1. Ge3Te2S6 (Cccm, #66): ML-r2SCANh estimated least direct gap 1.58 eV